Learned estimates of DFT results for real and hypothetical materials (not calculations).

ML-HSE06+SOC run on In0.0625Al0.6875Ga0.25As0.1875Sb0.8125/AlAs0.1875Sb0.8125 on GaSb(110) (remark: this method failed a lab check) finished: electron barrier from the first layer into the second = 0.0 eV